- Na3Hf2RuO9 (P-3m1): ML-r²SCAN+U elastic modulus c11 280 GPa